Estimates, from a fitted model

Columns: ML-estimated formation enthalpy [eV/atom]; ML-estimated Debye temperature [K]; ML-estimated thermal conductivity λ [W/(m K)]; ML-estimated shear modulus [gigapascals]
BiNbF8 (P21/m) = -2.80 232 0.87 16.1
HBrO2 = -0.23 198 1.93 9.2
intermetallic GdMn = -0.09 235 7.0 30.0
Br8 Cl6 Ge2 Rb2 Ti1 = -1.29 134 0.492 5.7
Cl1 N1 Sn1 = -0.50 260 8.1 27.9
strontium phosphide (SrP₆) = -0.43 293 2.81 20.1
B1 N1 O1 = -1.22 484 17.0 24.2
Cl1 O1 Sc1 = -3.34 358 8.3 28.0